Predictions of a model fitted to DFT for real and hypothetical materials (not calculations)

ML-DFT (r2SCAN) run on Ti₆NbZn₅ (Cmmm) finished: predicted band gap = 0.00 eV
ML-r2SCAN+rVV10 run on Np₃S₂ (P3̄m1) finished: predicted band gap = 0.00 eV
ML-DFT (r2SCAN) run on CaCoRuSi₂ (R3̄m) finished: predicted band gap = 0.00 eV
ML-r2SCAN+rVV10 run on Be2SbF (R-3m) finished: predicted band gap = 0.05 eV